All values below are estimates from a machine-learned model of what the named method would give, not calculations or measurements. Some random noise has been added.

Here the association energy (neutral defects, positive means attraction) for interstitial Al next to interstitial Au in h-BN (P63/mmc) is given by surrogate HSE06 as 3.5 eV.
The surrogate HSE06 functional places the neutral-pair binding energy for the nearest-neighbour configuration of one beryllium atom in place of a host W atom and one tantalum atom adsorbed on the sheet in ML WSe2 at 4.1 eV.
Next is a Cl-for-N substitution neighboring a Cl-for-N substitution (Cl_N–Cl_N) in zinc-blende boron nitride, where surrogate HSE06 puts the binding energy (positive if they attract) (between neutral defects) at about 0.5 eV.
The predicted binding energy (positive if they attract) (between neutral defects) for a vacancy of Ti next to As on Ti's site in anatase TiO2 (I41/amd), using surrogate HSE06, is about 3.4 eV.
Evaluating the E$_{b}$ (positive if bound) for neutral pair from neutral constituents for a substitutional Zr impurity adjacent to a substitutional Sr impurity in α-Ge with surrogate HSE06 gives about 2.4 eV.
Within the surrogate r2SCAN+rVV10 approximation, the relaxed work of separation (cost per unit area of detaching the film, with the impurity on the more favourable face) for Sb (0001) on calcium hexaboride-structured YB6 (111) with nitrogen at an areal density of 6.1 nm^-2 where the two meet (remark: this method has passed no lab check, and failed one on pairs that react) takes the value 0.5 J m⁻².
The dopant segregation energy for one gallium atom in place of a host Si atom sitting between the Pt2Ge (Fe2P type) film and the Si (001) surface (remark: an idealized interface), according to surrogate r2SCAN, is -0.8 eV.
The value we adopt for the surrogate r2SCAN+rVV10 relaxed work of adhesion of Ir (001)/Al2O3 (100) (β-gallia type) with boron at 6.1 atoms per nm² between film and substrate (remark: this method failed a lab check: a work of adhesion's change between two substrates) is 0.9 J m⁻².
Q: What is the surrogate HSE06 pairing energy (neutral pair from neutral constituents, > 0 is attractive) for the aluminum–hafnium complex (Al_i–Hf_Si) in zinc-blende Si0.5Ge0.5 (an ordered alloy)? A: about 2.75 eV.
The surrogate HSE06 data give the E_bind for neutral pair from neutral constituents (> 0 is attractive) for In on Ge's site next to interstitial Ta in diamond-cubic Ge (Fd-3m) as 1.4 eV.
As for an interface holding an amount of hydrogen equivalent to 1/2 ML between Ag (111) and rutile-structured RuO2 (110) (remark: this method has passed no lab check, and failed one on pairs that react), the film-substrate work of separation (including relaxation, with the impurity remaining on the surface where it is more stable) with surrogate r2SCAN+rVV10 comes out at 1.02 J m⁻².
